hexagonal K2Ag16PdS2F18 in P6_3mc by ML-r²SCAN -> energy of formation -1.3 eV per atom
orthorhombic Ca3InP3 in Pnma by ML-r2SCAN+rVV10 -> energy of formation -1.2 eV per atom
tetragonal Zn8Si in I4/mmm by ML-r²SCAN -> energy of formation 0.1 eV per atom
hexagonal Cu10Ge3 in P6_3 by ML-GGA-PBEsol -> energy of formation 0.0 eV per atom